Surrogate-model predictions

Calculations on In on La's site next to Mg on La's site in rhombohedral LaAlO3 (R-3c) with estimated DFT-HSE06 yield a binding energy (positive if they attract) (In_La(0) + Mg_La(+1) → In_La–Mg_La(+1)) of 0.34 eV.
With ML-DFT-HSE06, we obtain for a Nb atom occupying a B lattice site adjacent to a Zn atom occupying a B lattice site in cubic boron monoarsenide a binding energy (positive if they attract) (Fermi level at mid-gap) of 0.54 eV.
With surrogate DFT-HSE06, we obtain for the In-Y pair (InGa–YGa) in gallium(III) antimonide (GaSb) a binding energy (positive if they attract) (Fermi level at the conduction band's bottom) of -0.03 eV.
With ML-estimated DFT-HSE06, we obtain for Ti on Hf's site next to interstitial H in monoclinic HfO2 (P21/c) a binding energy (positive if they attract) (Fermi level at mid-gap) of 0.2 eV.
Calculations on the Cu-Na pair (Cu_Ga–Na_i) in gallium monoarsenide (GaAs) with estimated DFT-HSE06 yield a binding energy (positive if they attract) (Fermi level at mid-gap) of 0.85 eV.
Calculations on C on Si's site next to Ga on C's site in 4H-SiC (P63mc) with surrogate DFT-HSE06 yield a binding energy (positive if they attract) (C_Si(0) + Ga_C(+1) → C_Si–Ga_C(+1)) of 2 eV.
With ML-DFT-HSE06, we obtain for the Cu-Cu pair (Cu_i–Cu_i) in α-aluminum(III) oxide (R-3c) a binding energy (positive if they attract) (Cu_i(+2) + Cu_i(+2) → Cu_i–Cu_i(+4)) of -1 eV.
With ML-predicted DFT-HSE06, we obtain for the Ba-Sr pair (BaGa–SrGa) in gallium mononitride (GaN) a binding energy (positive if they attract) (between neutral defects) of 0.79 eV.